# A fitted model's guesses for known or invented materials

According to ML-r²SCAN+rVV10 with HSE06 band edges, the SnO monolayer/Re(0001) interface (remark: this method failed a lab check) has an n-SBH of 1.59 eV.